Machine-learning estimates, not calculations

With ML-estimated HSE06, we obtain for a vacancy left by a missing Y atom as a nearest neighbour of one Co atom in an interstitial position in bixbyite Y2O3 a binding energy in the neutral charge state of 6.61 eV. With ML-estimated HSE06, we obtain for Se on Si's site next to interstitial K in SiGe, ordered as zinc blende (the real alloy is random) a binding energy of the -1 complex of 0.46 eV. Calculations on a Na_B substitution paired with scandium in place of one boron atom in cubic BN with ML-predicted HSE06 yield a pair binding energy for a Fermi level at the conduction band's bottom of 0.26 eV. With estimated HSE06, we obtain for Fe at a site normally held by Al immediately neighbouring one In atom in place of a host Al atom in α-Al2O3 a binding energy when E_F lies at the conduction band's bottom of -0.37 eV.